Machine-learning estimates, not calculations

{"formula": "Im-3m V (100) on P-6m2 MoP (10-10)", "xc": "surrogate r2SCAN+rVV10", "work of separation per unit area [J/m²]": 4.25}
{"formula": "I4/mmm NbGa3 (001) on I41/amd WB (112)", "xc": "surrogate r2SCAN+rVV10", "work of separation per unit area [J/m²]": 3.71}
{"formula": "Fm-3m HfN(100) on I4/mmm VNi3(001)", "xc": "surrogate r2SCAN+rVV10", "work of separation per unit area [J/m²]": 3.43}
{"formula": "Cmcm VB(111) on Fm-3m MgO(100)", "xc": "surrogate r2SCAN+rVV10", "remark": "this method failed a lab check: work of separation", "work of separation per unit area [J/m²]": 0.8}